Estimates, from a fitted model

Columns: ML-estimated static dielectric constant; ML-estimated volume per atom [Å^3]
Ti3Nd2SrO10, 59 12.44
EuBa2AsO6, 19.4 14.98
tetragonal KTa0.49Nb0.51O3 (P4mm, #99), 669 12.97
CrHoTeC6O9, 5.9 17.05
SrHf0.9Ti0.1O3, 33.8 13.42
GaBAs2O8, 6.0 12.37
Nb3Ti2Gd2PO17, 26.8 12.55
Nd(IO3)(WO4)·3H2O, 9.0 11.71
Cu2YRb3F10, 6.9 15.95
InAsH5NO7, 6.2 10.61
Li2NiO4Ti, 16.1 9.04
Sr3CaNb2F0.45H8.55, 12.7 14.07
InCO3, 9.4 11.81
SnTeO4, 14.6 14.06
Mn5P3NbO15, 11.2 12.22
ZnTa2Sr3O9, 32.2 12.89
GeSTe, 10.6 28.3
BaLiNbNiO5, 19.8 12.23
tetragonal Bi0.57Y0.43VO4 (I4_1/amd, #141), 24.9 13.85
orthorhombic Sr0.2Ba0.8MnO3 (Pnma, #62), 31.4 12.97
CoNa2O2, 9.5 13.13
DyPt2I11, 7.0 39.1
Ca4SmTl3O10 (Cm), 17.5 14.29
Fe3ZrF10, 7.7 12.69
Na3Mg2SbO6, 9.5 10.87
SeF6 (selenium(VI) fluoride), 3.59 14.77
EuH4Sb2Br2N5, 9.4 15.89
Yb2KSbO6, 14.8 13.58
CrMn2TaO6, 23.3 10.89
SrGeB2O6, 8.9 10.81
Bi2Tl3I5Se2, 35.4 36.5
V4Er3Li3O16, 10.9 12.54